Surrogate-model predictions

[estimated r²SCAN+rVV10] FePt(001) (P4/mmm)/Cu3Ge(001) (Pmmn): work of separation = 3.5 J/m²
[estimated r²SCAN+rVV10] AuSn4(001) (Ccce)/AlB2(10-11) (P6/mmm): work of separation = 1.1 J/m²
[estimated r²SCAN+rVV10] TiRu(110) (Pm-3m)/HfSi(001) (Pnma): work of separation = 3.6 J/m²
[estimated r²SCAN+rVV10] R-3m LaCuO2(01-12) on I-42d CdGeAs2(100): work of separation = 0.9 J/m²
[estimated r²SCAN+rVV10] Ru2B3(10-12) (P6_3/mmc)/BaMoO4(101) (I4_1/a) (remark: this method failed a lab check: work of separation): work of separation = 1.3 J/m²
[estimated r²SCAN+rVV10] Im-3m W(110) on P63/mcm Sc5Ge3(10-11): work of separation = 3.2 J/m²
[estimated r²SCAN+rVV10] HfO2(001) (P4_2/nmc)/ZrO2(110) (Pca2_1): work of separation = 2.3 J/m²
[estimated r²SCAN+rVV10] In(101) (I4/mmm)/Ti3AlN(110) (Pm-3m): work of separation = 2.8 J/m²